Estimated by a model fitted to DFT

Q: What does surrogate r2SCAN+rVV10 give for TaRu (101) with a ScSb (100) overlayer?
A: The ideal work of separation is 2.43 J m-2.

Task: estimate the surrogate r2SCAN+rVV10 result for SnSb2Te4 (0001) with a Cu2O (111) overlayer.
Answer: ideal work of separation 0.64 J m-2

Task: estimate the surrogate r2SCAN+rVV10 result for tetragonal ZrO2 (101) with an Ag2MoO4 (111) overlayer.
Answer: ideal work of separation 1.24 J m-2

Q: What does surrogate r2SCAN+rVV10 give for NaInSe2 (10-14) with a TiO (201) overlayer (remark: this method failed a lab check: work of separation)?
A: The ideal work of separation is 2.05 J m-2.

Q: What does surrogate r2SCAN+rVV10 give for R-3c Cr2O3(0001) on P-4m2 InGaSb2(100) [zincblende (110)]?
A: The ideal work of separation is 1.14 J m-2.

Q: What does surrogate r2SCAN+rVV10 give for Ti3AlC (111) with a BaAg2 (011) overlayer?
A: The ideal work of separation is 1.9 J m-2.

Task: estimate the surrogate r2SCAN+rVV10 result for Nb2AlC (0001) with a MoB2 (10-14) overlayer.
Answer: ideal work of separation 5.1 J m-2

Task: estimate the surrogate r2SCAN+rVV10 result for Zn (0001) deposited on monazite-structured LaPO4 (010) (remark: this method failed a lab check: a work of adhesion's change between two substrates).
Answer: ideal work of separation 0.38 J m-2